Estimated by a model fitted to DFT

According to estimated r²SCAN+rVV10, CoSi2(110) covered by Mg(10-10) has a separation work of 2.4 J m⁻².

According to estimated r²SCAN+rVV10, Ti2GaC(10-10) covered by Cu(110) has a separation work of 2 J m⁻².